Estimates for ideal, clean interfaces

Calculations on Fm-3m CaO(100) on Fm-3m LaN(100) with estimated r²SCAN+rVV10 yield a separation work of 0.5 J m⁻².
Calculations on F-43m CdTe(110) grown on R-3c LaAlO3(11-20) with estimated r²SCAN+rVV10 yield a separation work of 0.5 J m⁻².
Calculations on Pmc2_1 AlInN2(100) [wurtzite (11-20)] grown on F-43m ZnS(110) with estimated r²SCAN+rVV10 yield a separation work of 0.6 J m⁻².
With estimated r²SCAN+rVV10, we obtain for C2/m CuAl(10-1) on Cmcm CaAg(010) a separation work of 2.3 J m⁻².
With estimated r²SCAN+rVV10, we obtain for I4/mmm KAgO(110) grown on Cmcm Ta3N5(001) a separation work of 1.8 J m⁻².
With estimated r²SCAN+rVV10, we obtain for P6/mmm LaGa2(0001) grown on Fm-3m Au(100) a separation work of 2.9 J m⁻².
With estimated r²SCAN+rVV10, we obtain for P4_2/mnm IrO2(101) grown on Pnma GeS(100) (remark: this method failed a lab check: work of separation) a separation work of 1.2 J m⁻².
Calculations on Pnma SrCO3(101) grown on Fm-3m KF(100) with estimated r²SCAN+rVV10 yield a separation work of 0.5 J m⁻².
With estimated r²SCAN+rVV10, we obtain for the MoSi-ended Mo3Si(001)–Ru(0001) interface (remark: this method has passed no lab check, and failed one on pairs that react) an ideal work of separation (W_sep) of 4.9 J m⁻².
Calculations on Fm-3m TaN(100) grown on C2/m In2Ge2O7(111) with estimated r²SCAN+rVV10 (remark: this method failed a lab check: work of separation) yield a separation work of 2.2 J m⁻².
Calculations on P6_3/mmc InSe(0001) grown on P-3m1 Pr2O3(01-11) with estimated r²SCAN+rVV10 yield a separation work of 0.5 J m⁻².
With estimated r²SCAN+rVV10, we obtain for P2_13 CoSi(100) grown on P6_3/mmc Ti2AlC(0001) a separation work of 4.6 J m⁻².
With estimated r²SCAN+rVV10, we obtain for Fm-3m Cu(111) grown on Pna2_1 MgGeN2(100) (remark: this method failed a lab check: work of separation) a separation work of 2 J m⁻².
With estimated r²SCAN+rVV10, we obtain for Cmcm Nb2B3(010) grown on P4_2/mnm Ti2N(110) a separation work of 3.9 J m⁻².
Calculations on Cmcm YGe(001) grown on Cmcm TiSi2(001) with estimated r²SCAN+rVV10 yield a separation work of 1.9 J m⁻².
Calculations on Fm-3m Cu(100) grown on Pm-3m Ba3SnO(100) with estimated r²SCAN+rVV10 yield a separation work of 1.7 J m⁻².
Calculations on P4/mbm V3B2(110) on Pnnm PtGe2(110) with estimated r²SCAN+rVV10 yield a separation work of 3.7 J m⁻².
With estimated r²SCAN+rVV10, we obtain for P6_3/mmc YSF(0001) grown on Fm-3m CaF2(110) a separation work of 1.3 J m⁻².
With estimated r²SCAN+rVV10, we obtain for Pm-3m NdCd(111) grown on Fddd TiSi2(001) a separation work of 2.4 J m⁻².
With estimated r²SCAN+rVV10, we obtain for Cmcm Zr3AlN(021) grown on Pna2_1 ZnSiN2(010) (remark: this method failed a lab check: work of separation) a separation work of 3.1 J m⁻².
Calculations on P4/mmm TiAl(001) grown on P6_3/mmc Mo2GaC(10-10) with estimated r²SCAN+rVV10 yield a separation work of 3.8 J m⁻².
With estimated r²SCAN+rVV10, we obtain for Fm-3m PtIn2(111) grown on Cmcm SrSn(111) a separation work of 1.4 J m⁻².
Calculations on Pm-3m PrCd(111) grown on Fm-3m RbBr(110) with estimated r²SCAN+rVV10 (remark: this method failed a lab check: work of separation) yield a separation work of 0.5 J m⁻².
Calculations on Fm-3m Na2O(110) grown on F-43m GaN(110) with estimated r²SCAN+rVV10 yield a separation work of 1.5 J m⁻².
Calculations on P6_3/mmc Ru(10-11) grown on Cmcm CaAg(001) with estimated r²SCAN+rVV10 yield a separation work of 2.8 J m⁻².
Calculations on R-3c LaCuO3(11-20) grown on Cmcm TiSi2(021) with estimated r²SCAN+rVV10 yield a separation work of 3.3 J m⁻².
Calculations on I4/mcm Mo2B(211) grown on Im-3m Na(100) with estimated r²SCAN+rVV10 yield a separation work of 1.3 J m⁻².
With estimated r²SCAN+rVV10, we obtain for R-3m Bi3Se4(0001) grown on C2/m Sr2Ru3O10(100) a separation work of 0.3 J m⁻².
Calculations on Fm-3m Au(110) grown on Pm-3m LaPb3(110) with estimated r²SCAN+rVV10 yield a separation work of 2.2 J m⁻².
With estimated r²SCAN+rVV10, we obtain for Cmcm ScGe(111) grown on Fd-3m NdPt2(110) a separation work of 2.8 J m⁻².
With estimated r²SCAN+rVV10, we obtain for the LaScO3(001)–Cr(110) interface (remark: this method failed a lab check: a work of adhesion's change between two substrates) an ideal work of separation (W_sep) of 2.1 J m⁻².
Calculations on the Ti-ended CaTiO3(010)–Al(001) interface with estimated r²SCAN+rVV10 (remark: this method failed a lab check: a work of adhesion's change between two substrates) yield an ideal work of separation (W_sep) of 1.3 J m⁻².